{"compound": "Ba6Co8AgGe15", "space_group": "Pmm2", "method": "ML-r²SCAN", "plasma frequency [eV]": 2.06}